# Surrogate-model predictions

We ran ML-r²SCAN+U on DyCr$_{2}$RhO$_{6}$ (Cm) (remark: 4f levels left out) and found that its predicted least direct gap slope with log volume is -1.34 eV.